Estimates, from a fitted model

# ML-estimated band-gap energy [eV]; ML-estimated enthalpy of formation [eV/atom]; ML-estimated characteristic Debye temperature [K]; ML-estimated modulus of compression [GPa]
Li$_{0.7}$Sb$_{0.3}$: 0.88 -0.68 309 30
Sm$_{2}$ZnSnO$_{6}$: 4.40 -2.9 421 160
InBSe$_{3}$: 1.98 -0.44 195 34
HoAgSe$_{2}$: 1.80 -1.4 201 56
C$_{2}$K$_{2}$Rh: 1.92 0.01 248 36
BaZrSeTe$_{2}$: 0.59 -1.6 189 44
Li$_{2}$Ga$_{2}$SnSe$_{6}$: 2.27 -0.8 223 30
Al3AsSe3: 2.59 -1.0 287 45
C$_{3}$Mn$_{6}$P$_{2}$S$_{12}$: 2.67 -0.52 284 40
Ti$_{0.3}$Pd$_{0.7}$S$_{2}$ (Pbca): 0.90 -0.60 257 39
LiGa0.3Al0.7Te2: 2.40 -0.80 198 32
Sb$_{8}$Ba$_{3}$S$_{15}$: 1.89 -0.79 199 26
Be2.97Zn0.03N2: 3.82 -1.2 1273 220
TlAsS3: 2.00 -0.20 168 20
BaSn$_{0.25}$Ge$_{0.75}$O$_{3}$: 4.25 -2.6 366 80
AlAgPdS3: 1.70 -0.72 230 57
La$_{5}$Cu$_{1.266}$Ag$_{5.064}$S$_{7}$O$_{4}$: 2.09 -1.9 267 74
Cd0.6Ca0.4O: 3.25 -2.1 408 130
Mn$_{0.98}$Co$_{0.02}$O: 3.78 -2.0 504 150
CdBr$_{1.99}$Cl$_{0.01}$: 4.74 -1.1 150 22
AgPS2: 2.52 -0.26 203 31
NaAl0.8In0.2Te2: 2.03 -0.8 173 23
Rb$_{2}$Pt$_{0.5}$Pd$_{0.5}$C$_{2}$: 2.23 -0.07 195 33
Na$_{2}$ZnSnS$_{4}$: 2.59 -1.0 226 30
GaSe$_{4}$As: 1.87 -0.34 184 22
Bi3LuSO9: 3.22 -1.9 272 74
Cs4CoO3: 1.86 -1.4 143 27
Al2Co2Bi2O9: 1.95 -2.0 406 100
Rb$_{2}$Cd$_{3}$Sn$_{2}$S$_{8}$: 2.56 -0.9 184 22
TePOs: 0.88 -0.36 388 150
LiGa$_{3}$GeO$_{7}$ (Pna2$_{1}$): 5.14 -2.2 482 100
LiGa$_{0.8}$Al$_{0.2}$Te$_{2}$: 2.12 -0.73 194 31